Surrogate-model predictions

The Sn_Hf-Ta_Hf complex in polar orthorhombic HfO2 was studied in ML-HSE06, where its binding energy (attraction positive) for Sn_Hf(-2) + Ta_Hf(-2) → Sn_Hf–Ta_Hf(-4) equals -0.18 eV. A B_C substitution next to interstitial F in 4H-SiC was studied in surrogate HSE06, where its energy gain upon B_C(+1) + F_i(+1) → B_C–F_i(+2) equals 2.4 eV.